Machine-learning estimates, not calculations

At the ML-estimated HSE06 level, the 1NN complex of a single S atom replacing C with F substituting for C in 4H-SiC (space group P63mc) shows a neutral-state association energy of 1.71 eV.